Estimated by a model fitted to DFT

GaN, defect pair of a gallium self-interstitial and germanium on the gallium site by ML-predicted HSE06 (remark: shallow levels aren't counted) -> transition level ε(0/2+) measured from the VBM 2.9 eV
ZnO, defect pair of phosphorus on the zinc site and magnesium on the zinc site by surrogate HSE06 (remark: shallow levels aren't counted) -> transition level ε(+/3+) measured from the VBM 1.74 eV
AlN, defect pair of interstitial manganese and tellurium on the nitrogen site by ML-predicted HSE06 (remark: shallow levels aren't counted) -> transition level ε(0/+) measured from the VBM 4.74 eV